# Estimates from a network trained on simulations for materials that may not exist (not simulated directly)

amorphous Ge0.37Te0.35S0.28 / ML-r2SCAN+rVV10 (remark: a learned potential made the glass) / density ρ: 4.45 g/cm³
Ni3Ga2S2 [Cm], (211) surface / ML-r2SCAN meta-GGA / WF: 4.81 eV
In5Cs9Si7O26(011) surface [P1], from the bulk band edges / ML-HSE06 hybrid DFT / VBM depth below vacuum: 5.89 eV
cubic CaO(100) deposited on hexagonal InN(0001)A / ML-r2SCAN+rVV10 with HSE06 band edges / valence band offset of CaO with respect to InN: -1.51 eV